monolayer phosphorene on Ir(110) was studied in ML-r2SCAN+rVV10 with HSE06 band edges (remark: this method failed a lab check), where its Schottky barrier height for electrons equals 0.52 eV. Within ML-r2SCAN+rVV10 with HSE06 band edges, monolayer WSSe (Se side down) in contact with AuAl2(111) (remark: this method failed a lab check) is found to have a Schottky barrier height for electrons of 0.86 eV. monolayer BiOBr in contact with graphite was studied in ML-r2SCAN+rVV10 with HSE06 band edges (remark: this method failed a lab check), where its Schottky barrier height for electrons equals -0.17 eV. monolayer MoSSe (Se side down) in contact with CoSi2(111) was studied in ML-r2SCAN+rVV10 with HSE06 band edges (remark: this method failed a lab check), where its Schottky barrier height for electrons equals 1.41 eV.